These calculated values have been blurred a little, so none is exact.

The approximate HSE06 functional places the transition level below conduction band (+1/0) for a Sr-for-Hf substitution in monoclinic hafnia (P21/c, no. 14) (remark: the host may rearrange around Sr_Hf(+1); the host may rearrange around Sr_Hf(0)) at 5.2 eV.
For the W–vacancy complex (W_{Hf}–V_{O}) in monoclinic hafnia (P21/c, no. 14), the approximate HSE06 transition level below conduction band (+1/0) is about 2.37 eV.
Here the transition level below conduction band (+1/0) for Hf on Si's site next to S on O's site in alpha-quartz SiO2 (P3221) is given by approximate HSE06 as about 5.94 eV.
For an O self-interstitial in bixbyite indium(III) oxide, the transition level below conduction band (0/-2) expected from approximate HSE06 is 0.5 eV.
According to approximate HSE06, the transition level below conduction band (0/-1) for Mg on Zn's site next to N on O's site in wurtzite ZnO (P63mc) equals about 1.41 eV.
Within the approximate HSE06 approximation, the transition level below conduction band (+1/0) for the Ga–K complex (Ga_{Si}–K_{i}) in alpha-quartz silicon dioxide takes the value 6.71 eV.
For the transition level below conduction band (+3/+1) for the C–Ga complex (C_{O}–Ga_{Hf}) in ordered Hf0.5Zr0.5O2 (Pc, no. 7, ordered alloy structure), the approximate HSE06 value is about 2.56 eV.
Here the transition level below conduction band (+2/0) for the Al–Sc complex (Al_{Zr}–Sc_{Hf}) in ordered Hf0.5Zr0.5O2 (Pc, no. 7, ordered alloy structure) (remark: Al_Zr–Sc_Hf(+2) can rearrange into a lower defect; the host may rearrange around Al_Zr–Sc_Hf(+2); the host may rearrange around Al_Zr–Sc_Hf(0); Al_Zr–Sc_Hf can rearrange into a lower defect) is given by approximate HSE06 as about 5.1 eV.
Here the transition level below conduction band (-2/-3) for the N vacancy in disilicon dinitride oxide (Cmc21, no. 36) (remark: v_N can rearrange into a lower defect; at or just beyond a band edge in HSE06) is given by approximate HSE06 as -0.1 eV.
What does approximate HSE06 give for the transition level below conduction band (+2/+1) of Mg on In's site next to a vacancy of In in bixbyite In2O3 (Ia-3) (remark: Mg_In–v_In(+2) can rearrange into a lower defect; the host may rearrange around Mg_In–v_In(+2); the host may rearrange around Mg_In–v_In(+1))? 2.23 eV.
Applied to an O-for-As substitution in zinc-blende aluminum arsenide, approximate HSE06 gives the transition level below conduction band (0/-1) as about 0.83 eV.
Applied to the Zn–Zr complex (Zn_{Al}–Zr_{Al}) in sapphire (aluminum oxide), approximate HSE06 gives the transition level below conduction band (0/-1) as 1.49 eV.
The approximate HSE06 result for the transition level below conduction band (0/-2) of the F–F complex (F_{i}–F_{i}) in IGZO (P2/m, no. 10, ordered alloy structure) is about 0.71 eV.
The predicted transition level below conduction band (0/-1) for the Al–vacancy complex (Al_{Zn}–V_{Zn}) in zinc-blende ZnSe, using approximate HSE06, is 2.12 eV.
At the approximate HSE06 level, the transition level below conduction band (+2/+1) for La on Hf's site next to Ti on Hf's site in HfSiO4 (I41/amd) is about 7.2 eV.
The transition level below conduction band (+2/0) for the B–H complex (B_{Be}–H_{i}) in α-beryllia, according to approximate HSE06, is about 5.1 eV.
Evaluating the transition level below conduction band (+5/+4) for the C–F complex (C_{O}–F_{O}) in ferroelectric orthorhombic hafnia (remark: the host may rearrange around C_O–F_O(+5); C_O–F_O(+5) may not be converged) with approximate HSE06 gives about 4.08 eV.
